Estimates, from a fitted model

compound | ML-estimated volume per atom [Å³]
Zn2AsBrO4 is 15.55
TmAsTe is 24.2
Li2PdCoF7 (C2/c) is 11.30
V3Fe2H5C5P2O12 is 12.12
FeOs2 is 13.27
La2Co3Si5 is 16.30
Li2ISe3 is 25.4
Mg12Ge3Bi2Se21 is 24.6
EuC6O9 is 14.48
C6H7O4NIBr is 12.64
Mn3Pd8 is 14.90
CaMn4Cd3O12 (Im-3, No. 204) is 10.58
CdSiBr6 is 31.4
FeAsH4NO4F is 10.02
LiAlS2 is 19.69
Dy4Ge2S3O7 is 15.03
CsTi0.52W1.48O6 is 15.31
CoBi is 18.64
SmSbSe2O8 is 14.25
H3C6O4N3Cl is 11.39
CaNbSe2Br is 24.3
HfNi5 is 12.33
Li6Sn3SbF23 is 11.96
TbKZnSe3 is 27.4